Learned estimates of DFT results for materials that may not exist (not calculations):

ML-HSE06 run on BiYO₃ [P2₁/c] finished: refractive index = 2.14